# Machine-learning estimates for known or invented materials (not simulated directly)

Formula & Method & Remark & Estimated Tauc gap [eV] \\
\hline
non-crystalline silicon boron barium oxide (B/(Si+B+Ba) = 0.33, Ba/(Si+B+Ba) = 0.31) & ML-r2SCAN with HSE06's shift & a learned potential made the glass; this method failed a lab check & 6.37 \\